Surrogate-model predictions

hexagonal Nb2AlC(10-10)/hexagonal Sc2O2S(0001) by ML-predicted r²SCAN+rVV10 (remark: this method failed a lab check: work of separation) => work of interfacial separation 1.08 J m-2
fcc Ac(111)/orthorhombic LaYO3(100) by ML-predicted r²SCAN+rVV10 (remark: this method failed a lab check: work of separation) => work of interfacial separation 1.36 J m-2
P6/mmm NdGa2(0001) on P-3m1 SrMg2N2(10-11) by ML-predicted r²SCAN+rVV10 (remark: this method failed a lab check: work of separation) => work of interfacial separation 1.37 J m-2
Fm-3m ThP(100) on P-3m1 Ba3MgNb2O9(10-12) by ML-predicted r²SCAN+rVV10 (remark: this method failed a lab check: work of separation) => work of interfacial separation 1.27 J m-2
η′-Cu6Sn5(110)/rhombohedral Bi(01-15) by ML-predicted r²SCAN+rVV10 => work of interfacial separation 0.94 J m-2
TiSi2(010) [Cmcm]/hexagonal CdS(11-20) by ML-predicted r²SCAN+rVV10 (remark: this method failed a lab check: work of separation) => work of interfacial separation 1.49 J m-2
Au(111)/molybdite-structured MoO3(100) interface by ML-predicted r²SCAN+rVV10 (remark: this method failed a lab check: a work of adhesion's change between two substrates) => work of separation (WoS) 0.45 J m-2
cubic HoTl(111)/CsCl-type TmTl(111) by ML-predicted r²SCAN+rVV10 => work of interfacial separation 2.41 J m-2
cubic YMg(100)/orthorhombic MoO3(100) by ML-predicted r²SCAN+rVV10 (remark: this method failed a lab check: work of separation) => work of interfacial separation 5.95 J m-2
P21/m MoTe2(001) on Pm-3m ErMg(110) by ML-predicted r²SCAN+rVV10 => work of interfacial separation 1.67 J m-2
C2/m Hf2Te(001) on Fm-3m Pt(110) by ML-predicted r²SCAN+rVV10 => work of interfacial separation 3.31 J m-2
orthorhombic Ru5Si3(010)/hexagonal AlB2(10-11) by ML-predicted r²SCAN+rVV10 => work of interfacial separation 3.52 J m-2
Sr(001)/rutile-structured MgF2(101) interface by ML-predicted r²SCAN+rVV10 (remark: this method failed a lab check: a work of adhesion's change between two substrates) => work of separation (WoS) 0.54 J m-2
cubic ScB12(111)/cubic TiW(110) [bcc (110)] by ML-predicted r²SCAN+rVV10 => work of interfacial separation 6.36 J m-2
chalcopyrite-type CuPN2(101)/tetragonal FeF2(001) by ML-predicted r²SCAN+rVV10 => work of interfacial separation 1.23 J m-2
K(110) on LiF(001) (rock salt structure) by ML-predicted r²SCAN+rVV10 (remark: this method failed a lab check: a work of adhesion's change between two substrates) => work of separation (WoS) 0.23 J m-2
cubic LuPd(110)/C40 TaGe2(10-10) by ML-predicted r²SCAN+rVV10 => work of interfacial separation 3 J m-2
Tl(0001) on Ta2O5(100) (B-type pentoxide structure) by ML-predicted r²SCAN+rVV10 (remark: this method failed a lab check: a work of adhesion's change between two substrates) => work of separation (WoS) 0.51 J m-2
Cu(111)/Mo-terminated A15-structured Mo3Si(110) interface by ML-predicted r²SCAN+rVV10 (remark: this method has passed no lab check, and failed one on pairs that react) => work of separation (WoS) 4.1 J m-2
Fm-3m Rh2P(110) on Fm-3m Pt(111) by ML-predicted r²SCAN+rVV10 => work of interfacial separation 3.4 J m-2
P-62m NaO(10-10) on P3m1 CuScS2(11-20) by ML-predicted r²SCAN+rVV10 => work of interfacial separation 1.21 J m-2
tetragonal CuAl2(110)/δ-Ni2Si(101) by ML-predicted r²SCAN+rVV10 => work of interfacial separation 3.42 J m-2
fcc Al(100)/D03 Fe3Al(110) by ML-predicted r²SCAN+rVV10 => work of interfacial separation 3.49 J m-2
monoclinic NbTe2(20-1)/orthorhombic Co2Si(001) by ML-predicted r²SCAN+rVV10 => work of interfacial separation 1.29 J m-2